Estimated by a model fitted to DFT

We ran surrogate HSE06 on a complex of Cl substituting for O and a Na_i interstitial in wurtzite BeO in P63mc and found that its charge-conserving binding energy for Cl_O(+1) + Na_i(+1) → Cl_O–Na_i(+2) is -0.61 eV.

We ran estimated HSE06 on the nearest-neighbour pair of one Cu atom in an interstitial position and Zn occupying one Sn site in litharge-type SnO and found that its E_B (neutral) is 0.8 eV.

When Ta on the Al sublattice and a single Sc atom replacing La side by side in rhombohedral LaAlO3 is calculated with ML-estimated HSE06, the binding energy (positive if they attract) (Sc_La(0) + Ta_Al(+1) → Sc_La–Ta_Al(+1)) is 0.26 eV.

We ran surrogate HSE06 on Ge at a site normally held by In next to P at a site normally held by O in bixbyite In2O3 and found that its association energy for Ge_In(+1) + P_O(+5) → Ge_In–P_O(+6) is -0.82 eV.

When the Ti_Zr-Fe_i complex in Hf0.5Zr0.5O2 in hafnia's polar orthorhombic form, with Hf and Zr in alternate (001) planes is calculated with ML-HSE06, the pair binding energy at total charge +2 is 0.5 eV.

We ran ML-predicted HSE06 on the first-neighbour pair formed by Na substituting for Si and the Lu-on-Si substitution in hafnon, HfSiO4 and found that its fixed-charge binding energy for Lu_Si(-1) + Na_Si(-2) → Lu_Si–Na_Si(-3) is -0.13 eV.

When S on Ge's site next to interstitial O in germanium is calculated with ML-predicted HSE06, the pair binding energy (S_Ge(+1) + O_i(0) → S_Ge–O_i(+1)) is 0.47 eV.

When the C_N-N_i complex in wurtzite AlN is calculated with ML-predicted HSE06, the charge-neutral pair binding energy is 2.75 eV.

We ran estimated HSE06 on the 1NN complex of Mn occupying one Zn site with the V_Se defect in zinc-blende ZnSe and found that its binding energy (positive if they attract) (Fermi level at the valence band's top) is 0 eV.

We ran ML-predicted HSE06 on substitutional Be on the Si site adjacent to the In_C substitutional defect in 4H-SiC and found that its neutral-state association energy is 3.75 eV.

When the 1NN complex of Li substituting for Hf with substitutional W on the Hf site in polar orthorhombic HfO2 is calculated with ML-HSE06, the binding energy (attraction positive) for Li_Hf(-3) + W_Hf(-1) → Li_Hf–W_Hf(-4) is -0.27 eV.

When Mn on Zr's site next to S on O's site in monoclinic ZrO2 is calculated with ML-estimated HSE06, the binding energy of the pair in charge state -2 is 0.7 eV.

When one Mg atom in place of a host Al atom and Sn at a site normally held by Al on neighbouring sites in θ-Al2O3 in C2/m is calculated with ML-predicted HSE06, the binding energy (attraction positive) for Mg_Al(0) + Sn_Al(+1) → Mg_Al–Sn_Al(+1) is 0.15 eV.

We ran ML-HSE06 on a nearest-neighbor pair of a Zn_Ga substitution and Ti substituting for Ga in cubic GaP and found that its binding energy (positive if they attract) (between neutral defects) is 1.41 eV.

We ran surrogate HSE06 on interstitial Cu next to interstitial N in diamond cubic Si in Fd-3m and found that its binding energy of the pair in charge state +1 is 0.76 eV.

When La at a Ti site paired with a Mn_Ti substitution in tetragonal SrTiO3 is calculated with surrogate HSE06, the binding energy with the Fermi level at the conduction band's bottom is -0.13 eV.